ML-RPBE predicts that the (110) surface of LiTb16P15 in Im-3m has a CO adsorption energy (RPBE) of -0.78 eV.

ML-r2SCAN meta-GGA predicts that the (100) surface of titanium mononitride (TiN) in Fm3̄m has a DFT-r2SCAN adsorption energy of atomic fluorine of -1.83 eV.

ML-RPBE predicts that the PtFe₃Sb₈(110) surface in P2/m has a RPBE ΔE_ads(*H) of 0.02 eV.

ML-r2SCAN meta-GGA predicts that the GaY₃N(310) surface in Pm3̄m has a DFT-r2SCAN adsorption energy of atomic nitrogen of -2.64 eV.

an ML model of the study of adsorption in HSE06+D4 (starting from r2SCAN's structures) gives the (001) surface of KBeCrS3 in Cmcm a CO adsorption energy (HSE06+D4) of -0.68 eV.

ML-RPBE predicts that the Pd₃Mn(110) surface in Pm3̄m has a RPBE ΔE_ads(*H) of -0.30 eV.

ML-RPBE predicts that the Ga₇Ag(210) surface in Fm3̄m has a RPBE ΔE_ads(*H) of 0.43 eV.

ML-RPBE predicts that the CdAg₄Pm(331) surface in F4̄3m has a RPBE ΔE_ads(*H) of -0.27 eV.

an ML model of the study of adsorption in HSE06+D4 (starting from r2SCAN's structures) gives the (112̄2) surface of barium zincate (BaZnO₂) in P3₁21 a F* adsorption energy ΔE_ads (hybrid DFT, HSE06+D4) of -0.56 eV.

ML-RPBE gives the HfSrSb(001) surface in I4/mmm a CO adsorption energy (RPBE) of -0.48 eV.

ML-RPBE predicts that the WHfSi(001) surface in Pnma has a RPBE ΔE_ads(*H) of -0.89 eV.

ML-RPBE predicts that the TiPr₂N₃(010) surface in C2/c has a RPBE ΔE_ads(*N) of -0.10 eV.

ML-RPBE gives the Ca₃IrTi₂(0001) surface in P6₃/mmc a RPBE ΔE_ads(*H) of -0.65 eV.

ML-RPBE predicts that the GaAgLa(100) surface in Imm2 has a RPBE ΔE_ads(*C) of 2.30 eV.

an ML model of the study of adsorption in HSE06+D4 (starting from r2SCAN's structures) gives the SnZn₄Ca₅(001) surface in P4/mmm an OH adsorption energy (HSE06+D4) of -1.85 eV.

an ML model of the study of adsorption in HSE06 (starting from r2SCAN's structures) gives the In₄Bi₂O₉(011) surface in Pbam a H adsorption energy (HSE06) of 0.06 eV.

an ML model of the study of adsorption in HSE06+D4 (starting from r2SCAN's structures) predicts that the (031) surface of NbCoAu in Pnma has an O* adsorption energy ΔE_ads (hybrid DFT, HSE06+D4) of -1.62 eV.

ML-r2SCAN meta-GGA gives the (210) surface of Co2FeP in Fm-3m a DFT-r2SCAN adsorption energy of atomic hydrogen of -0.69 eV.

an ML model of the study of adsorption in HSE06 (starting from r2SCAN's structures) gives the (100) surface of lithium aluminum disulfide (LiAlS₂) in I4̄2d an E_ads of CO (HSE06) of -0.39 eV.

ML-r2SCAN meta-GGA predicts that the Ga₂Mn₁₃(001) surface in P1̄ has a DFT-r2SCAN adsorption energy of atomic hydrogen of -0.63 eV.

ML-RPBE predicts that the Ni₉MnSi₂(111) surface in P4/mmm has a RPBE ΔE_ads(*N) of -0.20 eV.

ML-r2SCAN meta-GGA gives the Pd₂OsMo(111) surface in P2/m a DFT-r2SCAN adsorption energy of atomic fluorine of -1.04 eV.

ML-RPBE gives the (132) surface of MnCo10Ga4Al5 in I4/m a RPBE ΔE_ads(*H) of -0.65 eV.

ML-RPBE gives the Sc₁₅YGe₃₂(010) surface in Cm a CO adsorption energy (RPBE) of -0.92 eV.

ML-r2SCAN meta-GGA predicts that the PbRhCu₄(100) surface in Immm has a DFT-r2SCAN adsorption energy of atomic sulfur of -1.59 eV.

ML-RPBE predicts that the Bi₂HfSr(0001) surface in R3̄m has a RPBE ΔE_ads(*H) of 0.03 eV.

ML-RPBE gives the SnNiLa₃(101̄2) surface in P6₃/mmc a CH₃ adsorption energy (RPBE) of 0.26 eV.

an ML model of the study of adsorption in HSE06+D4 (starting from r2SCAN+rVV10's structures) gives the Sc₂AgAsS₂(001) surface in I4̄m2 a S* adsorption energy ΔE_ads (hybrid DFT, HSE06+D4) of 0.14 eV.

an ML model of the study of adsorption in HSE06+D4 (starting from r2SCAN's structures) gives the Ho₂OCl₃(001) surface in P1̄ a H₂O adsorption energy (HSE06+D4) of -0.99 eV.

an ML model of the study of adsorption in HSE06+D4 (starting from r2SCAN's structures) gives the Mo₃Ge(221) surface in Pm3̄n a H* adsorption energy ΔE_ads (hybrid DFT, HSE06+D4) of -1.06 eV.

an ML model of the study of adsorption in HSE06 (starting from r2SCAN's structures) predicts that the Nb₄Zr₁₂B₃P₁₂N(001) surface in P1 has an O adsorption energy (HSE06) of -0.62 eV.

ML-BEEF-vdW, on RPBE's structures gives the (0001) surface of Y6ZrSb4Pd2 in P-31m a ΔE_ads of H* (DFT, BEEF-vdW) of -0.81 eV.